| formula | symmetry | case | functional | result |
|---|---|---|---|---|
| In3PtN | Pm-3m | (111) surface | ML-r2SCAN | work function Φ 4.4 eV |
| SiOS | I212121 | - | ML-r²SCAN+rVV10 | G 31 GPa |
| ZnSnP2(101)/Si(111) heterojunction, lattice match 4 | - | - | ML-r²SCAN+rVV10 with HSE06 band edges | valence band lineup (ZnSnP2 measured from Si) -0.1 eV |
| AgBTe2 | I-42d | - | ML-r²SCAN+rVV10 | formation energy 0.1 eV per atom |